non-crystalline Si0.42Hf0.42Ba0.11Y0.05Ox
functional: ML-r2SCAN meta-GGA
remark: a learned potential made the glass
static relative permittivity ε_r: 10.6

non-crystalline NbTaOx (Nb:Ta = 68:32)
functional: ML-r2SCAN meta-GGA
remark: a learned potential made the glass
static relative permittivity ε_r: 22.5

non-crystalline Al0.61N0.39 (2.315 g/cm3)
functional: ML-r2SCAN meta-GGA
remark: a learned potential made the glass
static relative permittivity ε_r: 9.7

amorphous Bi67Mg33 oxide
functional: ML-r2SCAN meta-GGA
remark: a learned potential made the glass
static relative permittivity ε_r: 20.6

amorphous In54Ca36Al10 oxide
functional: ML-r2SCAN meta-GGA
remark: a learned potential made the glass
static relative permittivity ε_r: 14.1

non-crystalline La0.5Bi0.24Sn0.19Te0.07Ox
functional: ML-r2SCAN meta-GGA
remark: a learned potential made the glass
static relative permittivity ε_r: 21.1

amorphous Zr84Hf10La6 oxynitride with 49% N
functional: ML-r2SCAN meta-GGA
remark: a learned potential made the glass
static relative permittivity ε_r: 29.1

amorphous In18Ag75Te7
functional: ML-r2SCAN meta-GGA
remark: a learned potential made the glass
static relative permittivity ε_r: 19.4

non-crystalline Si0.45B0.24Ti0.2Hf0.11Ox
functional: ML-r2SCAN meta-GGA
remark: a learned potential made the glass
static relative permittivity ε_r: 6.57

non-crystalline S0.36Te0.29Se0.18Ge0.17
functional: ML-r2SCAN meta-GGA
remark: a learned potential made the glass
static relative permittivity ε_r: 11.8

non-crystalline Si0.77Y0.13P0.1Ox
functional: ML-r2SCAN meta-GGA
remark: a learned potential made the glass
static relative permittivity ε_r: 5.11

amorphous Ta63Fe26B11 oxynitride with 68% N
functional: ML-r2SCAN meta-GGA
remark: a learned potential made the glass
static relative permittivity ε_r: 23.2

amorphous Ta45Si29Ba26 oxide
functional: ML-r2SCAN meta-GGA
remark: a learned potential made the glass
static relative permittivity ε_r: 12.2

non-crystalline Ti0.88Ba0.12Ox
functional: ML-r2SCAN meta-GGA
remark: a learned potential made the glass
static relative permittivity ε_r: 28.1

amorphous Co56Zr31Hf13 oxide
functional: ML-r2SCAN meta-GGA
remark: a learned potential made the glass
static relative permittivity ε_r: 18.4

non-crystalline Hf0.56Si0.41Sr0.03Ox
functional: ML-r2SCAN meta-GGA
remark: a learned potential made the glass
static relative permittivity ε_r: 10.8